Estimated by a model fitted to DFT

1. θ-Al2O3, pair made of Cl in an interstitial position and an O-on-Al antisite defect: estimated HSE06 binding energy (> 0 is attractive) for O_Al^{0} + Cl_i^{0} ⇌ (O_Al-Cl_i)^{0} 2.74 eV